formula, symmetry, method, energy of cohesion [eV atom⁻¹]
Ca2Ir3ZnAs4, P-4m2, ML-DFT (r2SCAN), 4.48
MgZrGe3O9, P-6c2, ML-DFT (r2SCAN), 5.55
orthorhombic Ni2Sn4Ge4C3, Immm, ML-DFT (r2SCAN), 4.57
Sc6AgPb, P-6m2, ML-DFT (r2SCAN), 3.92
orthorhombic Hf7SiGe7Te9, Imm2, ML-DFT (r2SCAN), 4.75
cubic TeRhAl2, Fm-3m, ML-DFT (r2SCAN), 4.19
orthorhombic Tl2AgVTe4, Pmn2_1, ML-r²SCAN+rVV10, 3.09
tetragonal Ba2Ni4Ga3Sn, P-4m2, ML-DFT (r2SCAN), 3.74
MnRu2, Pbcm, ML-DFT (r2SCAN), 5.24
rhombohedral Ca3Rh4Ag, R-3m, ML-DFT (r2SCAN), 4.09
rhombohedral Mg6Al9Cu5B10, R3, ML-DFT (r2SCAN), 4.25
orthorhombic Mg2SnGeN4, Pmn2_1, ML-r²SCAN+rVV10, 4.43
trigonal ZnScIn9Hf(BO3)12, P3, ML-DFT (r2SCAN), 5.96
orthorhombic MgNiSn3, Cmmm, ML-DFT (r2SCAN), 3.27
rhombohedral Mg4Ni3Ag, R-3m, ML-DFT (r2SCAN), 3.06
orthorhombic BaSc2Te4, Cmcm, ML-r²SCAN+rVV10, 4.56